Estimates for ideal, clean interfaces

Ga(100)/TiO2(100) [P4_2/mnm] was studied in estimated r2SCAN+rVV10 (remark: this method failed a lab check: work of separation), where its work of separation equals 0.55 J/m2. HfB12(110)/PrMg2(110) was studied in estimated r2SCAN+rVV10, where its work of separation equals 3.6 J/m2. a La(111)/Li2SiO3(100) (lithium metasilicate structure) stack was studied in estimated r2SCAN+rVV10 (remark: this method failed a lab check: a work of adhesion's change between two substrates), where its work of separation equals 0.69 J/m2. Cmcm ScSi(111) on P4/mmm TaRu(101) was studied in estimated r2SCAN+rVV10, where its work of separation equals 3.39 J/m2. Bi3Se4(0001)/CuAl2(101) was studied in estimated r2SCAN+rVV10, where its work of separation equals 0.98 J/m2. Within estimated r2SCAN+rVV10, VFeSb(110)/Ba3MgNb2O9(10-12) is found to have a work of separation of 1.47 J/m2. Within estimated r2SCAN+rVV10, InTe(100)/V5Si3(100) is found to have a work of separation of 2.17 J/m2. Within estimated r2SCAN+rVV10, rhombohedral LaAlO3(10-14)/TaRuSb(110) is found to have a work of separation of 1.43 J/m2. Within estimated r2SCAN+rVV10, V2C(010)/Ni(111) is found to have a work of separation of 4.6 J/m2. Sr(111) on Sc-ended ScB2(11−21) (aluminium diboride structure) was studied in estimated r2SCAN+rVV10 (remark: this method has passed no lab check, and failed one on pairs that react), where its work of separation equals 1.13 J/m2. Within estimated r2SCAN+rVV10, Sm(0001)/CoSn(20-21) is found to have a work of separation of 2.91 J/m2. Pbcn CaNb2O6(010) on C2/c BiVO4(010) was studied in estimated r2SCAN+rVV10, where its work of separation equals 1.61 J/m2. Within estimated r2SCAN+rVV10, a Pb(111)/TaN(001) (rock salt structure) stack (remark: this method has passed no lab check, and failed one on pairs that react) is found to have a work of separation of 1.17 J/m2. Within estimated r2SCAN+rVV10, Fd-3m LuIr2(110) on P63/mmc Tm(10-10) is found to have a work of separation of 4.33 J/m2. P4/mmm TiAl(110) on Im-3m V(110) was studied in estimated r2SCAN+rVV10, where its work of separation equals 3.99 J/m2. TcP3(100)/AlGaN2(010) [wurtzite (10-10)] was studied in estimated r2SCAN+rVV10, where its work of separation equals 2.51 J/m2.